Approximate values from a learned model for materials that may not exist.

At the ML-r²SCAN+rVV10 level, amorphous Hf₀.₃₆Zr₀.₃₆La₀.₂₈O₁.₈₆ (remark: a learned potential made the glass) shows a ΔE_f of -3.74 eV per atom.
At the ML-r²SCAN+rVV10 level, amorphous Zr₀.₅₆Ti₀.₃₉Nb₀.₀₅O₂.₀₂ (remark: a learned potential made the glass) shows a ΔE_f of -3.48 eV per atom.
At the ML-r²SCAN+rVV10 level, amorphous Zn66Sr18Al11N5 oxide (remark: a learned potential made the glass) shows a ΔE_f of -2.10 eV per atom.
At the ML-r²SCAN+rVV10 level, amorphous Pb₀.₆₈As₀.₃₂ (remark: a learned potential made the glass) shows a ΔE_f of -0.01 eV per atom.
At the ML-r²SCAN+rVV10 level, amorphous Al₀.₃₉B₀.₆₁ (mass density 2.279 g cm⁻³) (remark: a learned potential made the glass) shows a ΔE_f of 0.16 eV per atom.
According to ML-r²SCAN+rVV10, amorphous Ta10Se90 (remark: a learned potential made the glass) has a ΔE_f of -0.13 eV per atom.
At the ML-r²SCAN+rVV10 level, amorphous Nb₀.₇₅Zr₀.₁₆Ge₀.₀₉O₂.₃₈ (remark: a learned potential made the glass) shows a ΔE_f of -2.87 eV per atom.
At the ML-r²SCAN+rVV10 level, amorphous Sn70Ba24Ni6 oxide (remark: a learned potential made the glass) shows a ΔE_f of -2.00 eV per atom.
At the ML-r²SCAN+rVV10 level, amorphous hafnium aluminum zirconium lanthanum oxynitride (Al/(Hf+Al+Zr+La) = 0.28, Zr/(Hf+Al+Zr+La) = 0.14, La/(Hf+Al+Zr+La) = 0.04, N/(N+O) = 0.4) (remark: a learned potential made the glass) shows a ΔE_f of -2.75 eV per atom.
At the ML-r²SCAN+rVV10 level, amorphous Si₀.₅₁Al₀.₂₆Mg₀.₂₃O₁.₆₄ (remark: a learned potential made the glass) shows a ΔE_f of -3.03 eV per atom.
At the ML-DFT-r2SCAN level, amorphous Zr₀.₆₇B₀.₁₈P₀.₁₅ (remark: a learned potential made the glass) shows a ΔE_f of -0.55 eV per atom.
According to ML-r²SCAN+rVV10, amorphous Ti₀.₅₆Ta₀.₂₅Ge₀.₁Nb₀.₀₉O₂.₁₇ (remark: a learned potential made the glass) has a ΔE_f of -3.02 eV per atom.
At the ML-r²SCAN+rVV10 level, amorphous Zn79Ta21 at 2.268 g/cm³ (remark: a learned potential made the glass) shows a ΔE_f of 0.20 eV per atom.
At the ML-DFT-r2SCAN level, amorphous W₀.₇₈Mo₀.₁₃B₀.₀₉ (remark: a learned potential made the glass) shows a ΔE_f of 0.33 eV per atom.
At the ML-r²SCAN+rVV10 level, amorphous Al₀.₅₆Mg₀.₂₂Hf₀.₂₂O₁.₅ (remark: a learned potential made the glass) shows a ΔE_f of -3.31 eV per atom.
According to ML-r²SCAN+rVV10, amorphous In₀.₇Sn₀.₁₈Si₀.₁₂O₁.₆₅ (remark: a learned potential made the glass) has a ΔE_f of -1.93 eV per atom.
At the ML-r²SCAN+rVV10 level, amorphous Si75Ba25 oxide (remark: a learned potential made the glass) shows a ΔE_f of -3.09 eV per atom.
According to ML-DFT-r2SCAN, amorphous Sc70Ge22Zr8 (remark: a learned potential made the glass) has a ΔE_f of -0.35 eV per atom.
According to ML-r²SCAN+rVV10, amorphous aluminum silicon oxynitride (Si/(Al+Si) = 0.35, N/(N+O) = 0.16) (remark: a learned potential made the glass) has a ΔE_f of -2.77 eV per atom.
According to ML-r²SCAN+rVV10, amorphous Al₀.₅₇Ti₀.₂₄La₀.₁₉O₁.₆₂ (remark: a learned potential made the glass) has a ΔE_f of -3.38 eV per atom.
At the ML-r²SCAN+rVV10 level, amorphous Ga₀.₆₉In₀.₁₇Zn₀.₀₈Al₀.₀₆O₁.₄₆ (remark: a learned potential made the glass) shows a ΔE_f of -2.01 eV per atom.
According to ML-r²SCAN+rVV10, amorphous Al23Te32Se45 (remark: a learned potential made the glass) has a ΔE_f of -0.41 eV per atom.
At the ML-r²SCAN+rVV10 level, amorphous Ti₀.₀₇Ge₀.₃₂Te₀.₆₁ (remark: a learned potential made the glass) shows a ΔE_f of -0.03 eV per atom.
At the ML-r²SCAN+rVV10 level, amorphous In49Sn40Al11 oxide (remark: a learned potential made the glass) shows a ΔE_f of -1.91 eV per atom.